Ba2Ag2Al3 (C2/m) | ML-r2SCAN | unscreened plasma frequency 3.46 eV